Machine-learning estimates, not calculations

| Formula | Theory | Remark | Work of separation [J m⁻²] |
|---|---|---|---|
| Pnma SrSnO3(010) on Pm-3m CsCl(100) | estimated r²SCAN+rVV10 | - | 0.65 |
| Mo₃Ga(100) [Pm3̄n] grown on FeNi₃(100) [Pm3̄m] | estimated r²SCAN+rVV10 | - | 5.18 |
| Cr₂AlC(0001) [P6₃/mmc] grown on Ta₂AlC(0001) [P6₃/mmc] | estimated r²SCAN+rVV10 | - | 6.06 |
| SrTl(111) [Pm3̄m] grown on HfO₂(011) [Pbca] | estimated r²SCAN+rVV10 | this method failed a lab check: work of separation | 1.42 |
| LuPd(100) [Pm3̄m] grown on InPO₄(010) [Cmcm] | estimated r²SCAN+rVV10 | this method failed a lab check: work of separation | 3.33 |
| Pnnm Zr2Se(110) on P21/m TaSe3(10-2) | estimated r²SCAN+rVV10 | - | 2.74 |
| NaF(100) [Fm3̄m] grown on Cu₂CdSnTe₄(001) [I4̄2m] | estimated r²SCAN+rVV10 | - | 0.26 |
| P63/mmc V2AlC(0001) on P213 CoSi(100) | estimated r²SCAN+rVV10 | - | 4.68 |
| F-43m LiZnP(110) on Cmc21 BaMgF4(010) | estimated r²SCAN+rVV10 | - | 0.89 |
| CuS₂(100) [Pa3̄] grown on HoS(100) [Fm3̄m] | estimated r²SCAN+rVV10 | - | 1.64 |
| P6222 NbSi2(0001) on P63/mcm Ti5Si3(0001) | estimated r²SCAN+rVV10 | - | 3.54 |
| MgF₂(100) (rutile structure)/V(110) interface | estimated r²SCAN+rVV10 | this method failed a lab check: a work of adhesion's change between two substrates | 0.81 |